| Formula | Symmetry | Theory | Predicted band-gap energy [eV] |
|---|---|---|---|
| Na<sub>2</sub>CdSiO<sub>4</sub> | I-4, no. 82 | ML-GW (G₀W₀@r2SCAN) | 5.34 |
| SrOsTeO<sub>6</sub> | P312, no. 149 | ML-DD-r2SCANH with spin-orbit coupling | 2.27 |
| NaAgMgSiO<sub>4</sub> | Pc, no. 7 | ML-DFT-HSE06 | 3.40 |
| LiAs<sub>5</sub>O<sub>12</sub> | Pm, no. 6 | ML-DD-r2SCANH with spin-orbit coupling | 5.48 |
| RaSb<sub>2</sub>TeO<sub>9</sub> | P2<sub>1</sub>, no. 4 | ML-GW (G₀W₀@HSE06) | 4.67 |
| Mg<sub>3</sub>BeS<sub>4</sub> | P-43m, no. 215 | ML-DFT-HSE06 | 4.46 |
| Al<sub>3</sub>Cu<sub>3</sub>Te<sub>2</sub>Au<sub>4</sub> | P-6m2, no. 187 | ML-DFT-HSE06 | 0.00 |
| Ga<sub>4</sub>SnSe<sub>7</sub> | Pmn2<sub>1</sub>, no. 31 | ML-GW (G₀W₀@r2SCAN) | 3.10 |
| Ba<sub>2</sub>GdVO<sub>6</sub> | Fm-3m, no. 225 | ML-DFT-HSE06 | 2.68 |
| C<sub>22</sub>H<sub>22</sub>B<sub>4</sub>NiO<sub>4</sub> | P-1, no. 2 | ML-DFT-HSE06 | 3.36 |
| Ca<sub>2</sub>ZnGaCu<sub>3</sub> | C2, no. 5 | ML-DFT-HSE06 | 0.00 |
| Ba10Te3S8 | P6222 | ML-DFT-HSE06 | 1.99 |